rhombohedral MoS2(0001) on Y2Ti2O7(110); ML-r2SCAN+rVV10 with HSE06 band edges; valence band step from Y2Ti2O7 to MoS2 1.34 eV